Neural-network predictions for possibly hypothetical materials

* B4(P2S6)3 (C2): ML-r2SCAN+rVV10 hole effective mass mp* 1.85 m_e
* P63/mcm Hf5Si3(10-10) on F-43m GaAs(110): ML-r2SCAN+rVV10 (remark: this method failed a lab check) work of separation per unit area 2.64 J m-2
* WSSe monolayer (S side down) supported on TiS2: ML-r2SCAN+rVV10 ideal work of separation (unrelaxed) 0.29 J m-2
* Ca2RhC2 (P-3m1): ML-r²SCAN modulus of rigidity (G) 29.1 GPa
* Mn2CoAl (Pmmm): ML-r²SCAN compression modulus 112 GPa
* TiO2-GeO2 glass (molar ratio 77:23): ML-r2SCAN+rVV10 (remark: a learned potential made the glass) formation energy relative to the pure elements -2.92 eV per atom
* hexagonal Ru7B3(11-20) deposited on cubic La2Hf2O7(110): ML-r2SCAN+rVV10 (remark: this method failed a lab check) work of separation per unit area 1.36 J m-2
* Fe4Rh3Ir (Pmmm): ML-r²SCAN ωp 4.72 eV
* Sr4Mg4Fe3H22 (P-43m): ML-r²SCAN (remark: without LO-TO splitting) ω_max(Γ) 1881 cm^-1
* Ba2Zr2N3 (R-3m): ML-r2SCAN+rVV10 predicted band gap 0.00 eV
* HgBe3Te4 (I-42m): ML-HSE predicted band gap 2.22 eV
* Zn2GeO3 (P2_12_12_1): ML-r2SCAN, quasi-harmonic to first order mean linear thermal expansion coefficient at 300 K from r2SCAN 7.1 ppm/°C